These calculated values have been blurred a little, so none is exact

1. 4H-SiC, B substituting for C and the Sc-on-Si substitution on neighbouring sites: approximate HSE06 (remark: B_C–Sc_Si(+3) can rearrange into a lower defect; B_C–Sc_Si(+3) has rearranged away from the named sites; B_C–Sc_Si can rearrange into a lower defect) +3/0 thermodynamic level (from VBM) -0.27 eV